We used a machine-learned model to estimate what the named method would give for every value below; these are not calculations or measurements. Some random noise has been added.

The ML-predicted r2SCAN prediction for the interfacial segregation energy (energy at the preferred interface site, taking the semiconductor interior as zero) of a substitutional Sn atom at an interface site in the Mo3Si/Ge(001) stack (remark: an idealized interface) is 0.0 eV.
If you need the separation energy per unit area (after relaxation, impurity kept on the side that minimizes the energy) for an interface holding a sheet density of 1.1e15 H atoms per cm² between Cr(110) and Pd2Si(10-11) (Fe2P structure) (remark: not checked against measurements), ML-predicted r2SCAN gives 1.77 J/m2.
The segregation energy (final minus initial energy as the dopant leaves the semiconductor interior for the best interface site) obtained with ML-predicted r2SCAN for C substituting for Si where ZrW2 (relaxed from COD 1540828) meets Si(001) (remark: an idealized interface) is -0.8 eV.
Modelling the Ir(001)/Ta2O5(110) (B-type pentoxide structure) junction incorporating F at a coverage of 1/3 ML (remark: not checked against measurements) with ML-predicted r2SCAN, one finds that the interfacial work of separation is about 0.72 J/m2.
